{"formula": "amorphous Si94Y6 oxynitride with 62% N", "xc": "ML-r2SCAN+rVV10", "remark": "a learned potential made the glass", "tensile modulus [GPa]": 182}
{"formula": "Cs4U2V2O13", "sg": "Pmmn", "xc": "ML-r²SCAN", "heat of formation [eV/atom]": -2.86}
{"formula": "Ca2Ga5Si4", "sg": "C2/m, No. 12", "xc": "ML-r²SCAN", "heat of formation [eV/atom]": -0.25}
{"formula": "AlSb0.5625As0.4375–Ga0.125In0.875P heterointerface (substrate: GaP0.0625Sb0.9375(001))", "xc": "ML-HSE06 + spin-orbit coupling", "remark": "this method failed a lab check", "valence band discontinuity ΔE_v (positive if higher in AlAs0.4375Sb0.5625) [eV]": 0.25}
{"formula": "barium zinc orthosilicate", "sg": "Cm, No. 8", "case": "at a temperature of 300 K", "xc": "ML-r²SCAN", "isotopically pure lattice thermal conductivity [W/m·K]": 2.15}
{"formula": "PtGe2 contact on Si (100), with segregated C", "xc": "ML-r²SCAN", "specific interfacial energy [J/m^2]": 0.76}
{"formula": "MgZn7Si4S8", "sg": "Amm2, No. 38", "case": "Ni dopant on a Zn site", "xc": "ML-r2SCAN+rVV10 with HSE06 band edges", "remark": "further charges may be stable", "charge-state transition level (-/0) referenced to the VBM [eV]": 0.89}
{"formula": "Li2BaO2", "sg": "P-3m1, No. 164", "case": "(01-11) face", "xc": "ML-r²SCAN", "IP [eV]": 3.29}
{"formula": "glassy Si12Sb10Se55S23", "xc": "ML-r2SCAN+D3", "remark": "a learned potential made the glass", "formation energy per atom [eV/atom]": -0.21}
{"formula": "molybdenum difluoride dioxide", "sg": "Cmcm, No. 63", "xc": "ML-HSE", "high-frequency dielectric constant": 3.24}
{"formula": "FeVO4", "sg": "Pbcn", "case": "V on Fe's site", "xc": "ML-HSE", "remark": "further charges may be stable", "charge-state transition level (-/0) referenced to the VBM [eV]": 2.58}
{"formula": "Be2SnSiN4", "sg": "Pc", "case": "(210) surface", "xc": "ML-r²SCAN", "surface energy σ [J/m^2]": 2.02}
{"formula": "Ca3Nb2HgMo2O15", "sg": "P2, No. 3", "xc": "ML-r²SCAN", "high-frequency dielectric constant": 4.44}
{"formula": "Bi4Se3 (0001) on RbPrSe2 (0001)", "xc": "ML-r2SCAN+rVV10", "remark": "this method failed a lab check", "ideal work of separation [J/m^2]": 0.26}
{"formula": "BeGeSbAs", "sg": "I-42d, No. 122", "case": "Al dopant on a Be site", "xc": "ML-r2SCAN with HSE06 band edges", "remark": "further charges may be stable", "charge-state transition level (0/+) referenced to the VBM [eV]": 0.82}
{"formula": "NiPt2Ge3", "sg": "C2/m, No. 12", "case": "neutral Ni monovacancy, nickel-rich environment", "xc": "ML-r²SCAN", "E_form [eV]": 1.15}